{"compound": "tetragonal ThMg4Cr13Rh6 (100)", "space_group": "P4/mmm", "method": "ML-RPBE", "DFT-RPBE CO adsorption energy [eV]": -1.95}
{"compound": "orthorhombic ordered Bi2Se1.5S1.5 (120)", "space_group": "Pmc21", "system": "from the bulk band edges", "method": "ML-r²SCAN+rVV10", "valence band maximum below the vacuum level [eV]": 5.71}
{"compound": "Zn(0001) on LiAlO2(100) (γ-LiAlO2 structure)", "method": "ML-r²SCAN+rVV10 with HSE06 band edges", "n-SBH [eV]": 2.31}
{"compound": "monoclinic Rb2H4TeO6", "space_group": "C2/c", "method": "ML-r²SCAN+rVV10", "predicted VBM–CBM gap [eV]": 3.63}
{"compound": "La0.5Bi0.5ScO3/KTaO3 on KTa0.25Nb0.75O3(001)", "method": "an ML model of a dielectric-dependent hybrid with spin–orbit coupling", "remark": "this method failed a lab check", "valence band discontinuity ΔE_v (positive if higher in the first layer) [eV]": 0.96}
{"compound": "hexagonal Cr2AlC(10-10) covered by fcc Au(111)", "method": "ML-r²SCAN+rVV10", "remark": "this method failed a lab check", "work per unit area to separate the interface into two free surfaces [J m⁻²]": 2.27}
{"compound": "orthorhombic Cr2IrB2 (221)", "space_group": "Pnnm", "method": "ML-r2SCAN meta-GGA", "WF [eV]": 4.92}
{"compound": "Bi23Ge2AsO40", "space_group": "P1", "system": "at 300 K", "method": "ML-r2SCAN meta-GGA", "κ_L (isotopically pure) [W m⁻¹ K⁻¹]": 0.88}
{"compound": "tetragonal Au8Sb (110)", "space_group": "I4/mmm", "method": "ML-RPBE", "DFT (RPBE) adsorption energy for S* [eV]": -0.02}
{"compound": "a-Ga0.79Hf0.13Zr0.08O1.605", "method": "ML-r2SCAN meta-GGA", "remark": "a learned potential made the glass", "total dielectric constant (electronic + ionic)": 13.1}
{"compound": "NbAu2 on β-Ga2O3(010)", "method": "ML-r²SCAN with HSE06 band edges", "remark": "this method failed a lab check", "n-SBH [eV]": 0.32}
{"compound": "orthorhombic Nb4CoP", "space_group": "C2221", "method": "ML-r2SCAN meta-GGA", "remark": "without LO-TO splitting", "highest-frequency Γ mode without LO–TO splitting [cm^-1]": 379}
{"compound": "a-Ge0.15P0.08Te0.77", "method": "ML-r2SCAN meta-GGA", "remark": "a learned potential made the glass", "total dielectric constant (electronic + ionic)": 29.7}
{"compound": "cubic LaPb3(100) covered by trigonal ZrS2(0001)", "method": "ML-r²SCAN+rVV10", "remark": "this method failed a lab check", "work per unit area to separate the interface into two free surfaces [J m⁻²]": 1.18}
{"compound": "cubic Ba4SnSb4", "space_group": "P-43n", "system": "temperature: 300", "method": "ML-r²SCAN+rVV10", "Tr(κ_L)/3 of the isotopically pure material at room temperature (BTE, r2SCAN functional) [W m⁻¹ K⁻¹]": 1.11}
{"compound": "a-Sn0.67Ta0.19Hf0.14O2.095", "method": "ML-r²SCAN+rVV10", "remark": "a learned potential made the glass", "E_form [eV/atom]": -2.26}